ML-HSE06 + spin-orbit coupling gives GaP/AlAs0.9375P0.0625 on In0.125Ga0.875As(001) (remark: this method failed a lab check) a hole barrier from the first layer into the second of 0.35 eV.
ML-HSE06 + spin-orbit coupling gives In0.1875Al0.125Ga0.6875As0.375P0.625/In0.375Ga0.625As on InAs(001) (remark: this method failed a lab check) a hole barrier from the first layer into the second of -0.09 eV.
ML-HSE06 + spin-orbit coupling predicts that the interface of Hg0.4375Cd0.5625Se with In0.25Al0.75As0.375Sb0.625 grown on Hg0.25Cd0.75Se(110) (remark: this method failed a lab check) has a hole barrier from the first layer into the second of -0.71 eV.
ML-HSE06 + spin-orbit coupling predicts that Hg0.5625Zn0.4375Se/InP on InP(110) (remark: this method failed a lab check) has a hole barrier from the first layer into the second of 0.05 eV.
ML-HSE06 + spin-orbit coupling predicts that the interface of In0.6875Ga0.3125As0.8125Sb0.1875 with In0.375Al0.625Sb grown on In0.625Ga0.375Sb(001) (remark: this method failed a lab check) has a hole barrier from the first layer into the second of 0.11 eV.
ML-HSE06 + spin-orbit coupling predicts that the interface of Zn0.875Mg0.125S0.0625Se0.9375 with Ge grown on GaAs(001) (remark: this method failed a lab check) has a hole barrier from the first layer into the second of -1.62 eV.
ML-HSE06 + spin-orbit coupling predicts that the interface of InAs0.9375Sb0.0625 with In0.8125Ga0.1875As0.5Sb0.5 grown on GaSb(001) (remark: this method failed a lab check) has a hole barrier from the first layer into the second of -0.36 eV.
ML-HSE06 + spin-orbit coupling predicts that GaAs0.5625P0.4375/In0.6875Al0.3125P on Si0.53125Ge0.46875(001) (remark: this method failed a lab check) has a hole barrier from the first layer into the second of 0.30 eV.
ML-HSE06 + spin-orbit coupling predicts that the interface of Si0.125Ge0.8125Sn0.0625 with AlAs0.5P0.5 grown on GaAs(001) (remark: this method failed a lab check) has a hole barrier from the first layer into the second of 1.42 eV.
ML-HSE06 + spin-orbit coupling predicts that the interface of Al0.375Ga0.625As with GaAs0.625N0.375 grown on GaAs(001) (remark: this method failed a lab check) has a hole barrier from the first layer into the second of -0.10 eV.
ML-HSE06 + spin-orbit coupling gives the interface of In0.875Ga0.125As0.3125P0.6875 with MgSe grown on ZnTe(110) (remark: this method failed a lab check) a hole barrier from the first layer into the second of 1.58 eV.
ML-HSE06 + spin-orbit coupling gives Si/Si0.15625Ge0.84375 on Si0.75Ge0.25(001) (remark: this method failed a lab check) a hole barrier from the first layer into the second of -0.76 eV.
ML-HSE06 + spin-orbit coupling predicts that the interface of Al0.8125Ga0.1875As0.4375Sb0.5625 with In0.5625Ga0.4375As0.875Sb0.125 grown on InAs(001) (remark: this method failed a lab check) has a hole barrier from the first layer into the second of -0.10 eV.
ML-HSE06 + spin-orbit coupling predicts that AlAs0.625P0.375/In0.875Al0.125P on In0.5Ga0.5As(001) (remark: this method failed a lab check) has a hole barrier from the first layer into the second of 0.04 eV.
ML-HSE06 + spin-orbit coupling gives the interface of AlAs0.75P0.25 with Al0.4375Ga0.5625As grown on InAs0.375P0.625(001) (remark: this method failed a lab check) a hole barrier from the first layer into the second of -0.36 eV.
ML-HSE06 + spin-orbit coupling predicts that Zn0.1875Mg0.8125S0.1875Se0.8125/InP on GaAs(001) (remark: this method failed a lab check) has a hole barrier from the first layer into the second of -1.31 eV.
ML-HSE06 + spin-orbit coupling predicts that the interface of Al0.5625Ga0.4375As0.375Sb0.625 with In0.625Al0.375As0.75P0.25 grown on InP(001) (remark: this method failed a lab check) has a hole barrier from the first layer into the second of 0.59 eV.
ML-HSE06 + spin-orbit coupling predicts that Hg0.1875Cd0.8125S/Ge on MgS(110) (remark: this method failed a lab check) has a hole barrier from the first layer into the second of -1.59 eV.
ML-HSE06 + spin-orbit coupling predicts that the interface of In0.375Ga0.625As0.25P0.75 with Hg0.375Zn0.625Se grown on GaAs(001) (remark: this method failed a lab check) has a hole barrier from the first layer into the second of 0.10 eV.
ML-HSE06 + spin-orbit coupling predicts that the interface of In0.3125Ga0.6875As with In0.3125Ga0.6875As0.125P0.875 grown on In0.125Al0.875Sb(001) (remark: this method failed a lab check) has a hole barrier from the first layer into the second of 0.15 eV.
ML-HSE06 + spin-orbit coupling gives the interface of GaAs0.4375Sb0.5625 with InAs0.4375P0.5625 grown on InP(001) (remark: this method failed a lab check) a hole barrier from the first layer into the second of 0.59 eV.
ML-HSE06 + spin-orbit coupling gives the interface of In0.8125Al0.1875P with GaAs0.875P0.125 grown on GaAs0.875P0.125(110) (remark: this method failed a lab check) a hole barrier from the first layer into the second of -0.33 eV.
ML-HSE06 + spin-orbit coupling gives the interface of MgSe with In0.4375Al0.375Ga0.1875As grown on InP(001) (remark: this method failed a lab check) a hole barrier from the first layer into the second of -1.69 eV.
ML-HSE06 + spin-orbit coupling gives Zn0.3125Cd0.5Mg0.1875Se/AlAs0.6875Sb0.3125 on InP(110) (remark: this method failed a lab check) a hole barrier from the first layer into the second of -1.09 eV.